These calculated values have been blurred a little, so none is exact

m-HfO2, Cu interstitial paired with substitutional Sr on the Hf site at nearest-neighbour distance | approximate HSE06 | charge-conserving binding energy for Sr_Hf(-2) + Cu_i(+2) → Sr_Hf–Cu_i(0) 1.37 eV